Estimated by a model fitted to DFT

With estimated r2SCAN+rVV10, we obtain for AgMg (110) deposited on rock salt-structured ScN (001) (remark: this method failed its lab check) an ideal work of separation of 1.03 J m-2.